Properties predicted by machine learning for known or invented materials (not calculations):

With ML-r²SCAN+rVV10 with HSE06 band edges, we obtain for CuPd(110) on LiTaO3(11−20) (lithium niobate structure) an electron barrier of 1.70 eV.

With ML-r²SCAN+rVV10 with HSE06 band edges, we obtain for the KBr (001)/Re (0001) interface an electron barrier of 2.25 eV.

Calculations on the SnO2 (101)/Au (001) interface with ML-r²SCAN+rVV10 with HSE06 band edges yield an electron barrier of 0.11 eV.

Calculations on the Na2O (111)/Zr (0001) interface with ML-r²SCAN+rVV10 with HSE06 band edges yield an electron barrier of 2.18 eV.